ML estimates for materials that may not exist.

ML-r2SCAN with HSE06 band edges run on BaGe2O5 in P-1, germanium self-interstitial (Ge(i)), at the allowed chemical potentials that minimize its formation energy (remark: further charges may be stable) finished: formation energy with Fermi level in mid gap = 2.36 eV